# Machine-learning estimates for materials that may not exist

Tl(0001)/NaTaO$_{3}$(120) interface | ML-r2SCAN+rVV10 (remark: this method failed a lab check) | work of separation 0.3 J/m²
Ca(001)/corundum-structured Al$_{2}$O$_{3}$(0001) interface | ML-r2SCAN+rVV10 (remark: this method failed a lab check) | work of separation 1.6 J/m²
Pb(111) on BaO(110) (rock salt structure) | ML-r2SCAN+rVV10 (remark: this method failed a lab check) | work of separation 0.8 J/m²
Sb(0001)/baddeleyite-structured ZrO$_{2}$($\bar{1}$11) interface | ML-r2SCAN+rVV10 (remark: this method failed a lab check) | work of separation 0.4 J/m²
La(111)/IrSi(010) interface | ML-r2SCAN+rVV10 (remark: this method failed a lab check) | work of separation 3.7 J/m²
Ba(110) on YAlO3(001) (orthorhombic perovskite structure) | ML-r2SCAN+rVV10 (remark: this method failed a lab check) | work of separation 1.1 J/m²
NiAl(110) on Y2Si2O7(110) (thortveitite structure) | ML-r2SCAN+rVV10 (remark: this method failed a lab check) | work of separation 1.0 J/m²
La(001) on TiSi2(111) (C54 structure) | ML-r2SCAN+rVV10 (remark: this method failed a lab check) | work of separation 2.7 J/m²
RuAl(110) on NaTaO3(010) (orthorhombic perovskite structure) | ML-r2SCAN+rVV10 (remark: this method failed a lab check) | work of separation 0.7 J/m²
Sn(100) on MoSi-ended Mo5Si3(110) (W5Si3 structure) | ML-r2SCAN+rVV10 (remark: this method failed a lab check) | work of separation 2.4 J/m²
Re(0001)/TiSi-ended Ti$_{5}$Si$_{3}$(10$\bar{1}$1) interface | ML-r2SCAN+rVV10 (remark: this method failed a lab check) | work of separation 4.3 J/m²
RuAl(110) on CaTiO3(001) (orthorhombic perovskite structure) | ML-r2SCAN+rVV10 (remark: this method failed a lab check) | work of separation 1.4 J/m²
RuAl(110) on Ta-ended Ta2N(10−11) (ε-Fe2N structure) | ML-r2SCAN+rVV10 (remark: this method failed a lab check) | work of separation 4.7 J/m²
Al(001) on VC(110) (rock salt structure) | ML-r2SCAN+rVV10 (remark: this method failed a lab check) | work of separation 3.8 J/m²
Ni(001)/Ti-ended Ti$_{2}$SnC(0001) interface | ML-r2SCAN+rVV10 (remark: this method failed a lab check) | work of separation 5.4 J/m²
V(110) on CaTiO3(001) (orthorhombic perovskite structure) | ML-r2SCAN+rVV10 (remark: this method failed a lab check) | work of separation 2.7 J/m²
Ru(0001)/WSi$_{2}$(101) interface | ML-r2SCAN+rVV10 (remark: this method failed a lab check) | work of separation 4.7 J/m²
Cu$_{3}$Au(111)/NbN(001) interface | ML-r2SCAN+rVV10 (remark: this method failed a lab check) | work of separation 2.0 J/m²
Ba(110) on Ti-ended Ti2SnC(0001) (211 MAX structure) | ML-r2SCAN+rVV10 (remark: this method failed a lab check) | work of separation 1.9 J/m²
Tl(0001) on LaScO3(010) (orthorhombic perovskite structure) | ML-r2SCAN+rVV10 (remark: this method failed a lab check) | work of separation 1.0 J/m²
Sn(100) on Co-ended CoSi(111) (FeSi structure) | ML-r2SCAN+rVV10 (remark: this method failed a lab check) | work of separation 2.0 J/m²
Pt(111)/C-ended Ti$_{3}$AlC(111) interface | ML-r2SCAN+rVV10 (remark: this method failed a lab check) | work of separation 5.2 J/m²
Ag(001)/YF$_{3}$(010) interface | ML-r2SCAN+rVV10 (remark: this method failed a lab check) | work of separation 0.4 J/m²
Sr(111)/Zr-ended SrZrO$_{3}$(101) interface | ML-r2SCAN+rVV10 (remark: this method failed a lab check) | work of separation 1.2 J/m²